Predictions of a model fitted to DFT for real and hypothetical materials (not first-principles results).

Task: estimate the ML-r2SCAN with HSE06 band edges result for AuCu3/silicon(110), with segregated Li (remark: this method failed a lab check).
Answer: Ec − EF at the interface 0.5 eV